Estimates from a network trained on simulations for known or invented materials (not calculations):

ML-r²SCAN with HSE06 band edges gives Ta3B4 on Si(111), with segregated Mg (remark: this method failed a lab check) an electron barrier of 0.5 eV.
ML-r²SCAN with HSE06 band edges gives a film of Pt5Ga3 on AlGaN2(10-10) (remark: this method failed a lab check) an electron barrier of 2.0 eV.
ML-r²SCAN with HSE06 band edges gives a film of Ag3In on SiGe(110) (remark: this method failed a lab check) an electron barrier of 0.8 eV.
ML-r²SCAN with HSE06 band edges gives a film of Pt3Pb on Ge(111) (remark: this method failed a lab check) an electron barrier of 0.7 eV.
ML-r²SCAN with HSE06 band edges predicts that a film of ZrPd3 on AlP(001) (remark: this method failed a lab check) has an electron barrier of 0.7 eV.
ML-r²SCAN with HSE06 band edges predicts that a film of WN on c-BN(001) (remark: this method failed a lab check) has an electron barrier of 3.4 eV.
ML-r²SCAN with HSE06 band edges gives a film of PtSn on ZnS(110) (remark: this method failed a lab check) an electron barrier of 1.7 eV.
ML-r²SCAN with HSE06 band edges predicts that a film of ZrB12 on β-Ga2O3(100) (remark: this method failed a lab check) has an electron barrier of 0.1 eV.
ML-r²SCAN with HSE06 band edges predicts that a film of LaRu2 on 3C-SiC(100) (remark: this method failed a lab check) has an electron barrier of 0.5 eV.
ML-r²SCAN with HSE06 band edges gives Y3Si5 on α-Ga2O3(0001) (remark: this method failed a lab check) an electron barrier of 0.0 eV.
ML-r²SCAN with HSE06 band edges gives Nb3Ge on 4H-SiC(000-1) (remark: this method failed a lab check) an electron barrier of 1.4 eV.
ML-r²SCAN with HSE06 band edges gives a film of V5Si3 on 4H-SiC(000-1) (remark: this method failed a lab check) an electron barrier of 1.5 eV.
ML-r²SCAN with HSE06 band edges predicts that a film of Hf2Cu on 3C-SiC(100) (remark: this method failed a lab check) has an electron barrier of 0.2 eV.
ML-r²SCAN with HSE06 band edges gives a film of V3Si on AlAs(110) (remark: this method failed a lab check) an electron barrier of 0.7 eV.
ML-r²SCAN with HSE06 band edges gives a film of Ti2N on GaAs(100) (remark: this method failed a lab check) an electron barrier of 0.6 eV.
ML-r²SCAN with HSE06 band edges predicts that YPt3 on 4H-SiC(0001) (remark: this method failed a lab check) has an electron barrier of 1.6 eV.